# Learned estimates of DFT results for possibly hypothetical materials (not first-principles results)

We ran ML-r2SCAN meta-GGA on Zr3Pd2Cu (P4/mmm) and found that its plasmonic figure of merit −ε′/ε″ at 633 nm is 0.97.